Estimates, from a fitted model

Table. ML-estimated static dielectric constant.
Zn₂GeS₄ | 8.8
Mg₀.₈Be₀.₂O | 9.8
Be0.05Mg2.95Sb2 | 26.6
NaH8S2C4NO3 (P21/c) | 4.76
ScCsO₂ | 14.9
TiGdSbO₆ (Pbcn) | 19.6
Sb₂In₀.₂₅Y₀.₇₅CoO₆ | 13.9
Ta₂PrCsO₇ | 51
NbO2Br | 19.3
Na₀.₁₅Li₂.₉₇PO₄ | 6.2
Ba₂Tb₀.₇₅Dy₀.₂₅TaGd₀.₀₁₈Se₆.₀₃₆ | 28.6
RuMnGd₂O₆ | 20.9
PbZr₀.₄₃Ti₀.₅₇O₃ | 333
SrKAsO₄ | 9.8
Al₀.₉Ga₀.₁N | 9.3
TaKTe₂O₇ | 33.2
Au₂ErBr₉ | 6.4
Ba₂O₃ | 17.4
WHo₆Ca₄O₁₆ | 20.2
BiYbO₃ (Pnma) | 32.1
HfMgNb₂O₁₄Pt₃ | 17.0
Ba2SrZr2Se7 | 42.1
Ni₀.₆₃Zn₀.₃₇O | 13.8
Ag₃Cd₂BaSb₃O₁₂ | 13.4